Machine-learned estimates follow: all values approximate what the named method would give, and none is a calculation or measurement. Some random noise has been added.

For a nearest-neighbor Crᵢ–Sb_Ga pair in GaN, the pairing energy for neutral pair from neutral constituents (energy cost of separating the pair) expected from ML-HSE06 is about 0.3 eV.
For reference, the ML-HSE06 association energy (positive if bound) for neutral pair from neutral constituents for the Mo-Fe pair ($\mathrm{Mo_{i}}$–$\mathrm{Fe_{i}}$) in InP is 2.5 eV.
The short answer is that the ML-HSE06 E_b (neutral pair from neutral constituents, positive = bound) for an Au(i)-La(Mg) pair in B1 MgO is 4.84 eV.
The E_bind (> 0 is attractive) for neutral defects for the Zr_i–In_W complex in 2H-WSe2 (P6_3/mmc, No. 194), according to ML-HSE06, is 1.9 eV.
Entry for F on the Mo sublattice and the H_Mo substitutional defect in adjacent positions in the ML MoTe2 lattice: ML-HSE06 pairing energy (isolated neutral defects minus neutral pair, positive if bound) = 1.8 eV.
Question: For a vacancy of Ga next to interstitial N in zinc-blende GaP (F-43m), what is the binding energy (positive if they attract) (between neutral defects) in ML-HSE06? Answer: 2.7 eV.
The binding energy Eb (positive = bound) for neutral defects that ML-HSE06 assigns to a Scᵢ-N_As pair in GaAs is 0.7 eV.
Q: What is the ML-HSE06 binding energy (positive = bound) for neutral pair from neutral constituents for a complex of Ag in an interstitial position and vanadium in an interstitial position in 2H-tungsten diselenide (P63/mmc)? A: about 0.63 eV.
For Re on B's site next to Ti on B's site in h-BN (P63/mmc), the E_bind (energy released on pairing) for neutral defects at the ML-HSE06 level of theory is 1.15 eV.
In ML-HSE06, the association energy for neutral defects (energy released on pairing) associated with Bi on O's site next to interstitial Fe in hexagonal La2O3 (P-3m1) is 3.71 eV.
